| formula | symmetry | method | electron effective mass [m_e] |
|---|---|---|---|
| AlBiTe3 | P-31m | ML-r²SCAN+rVV10 | 0.33 |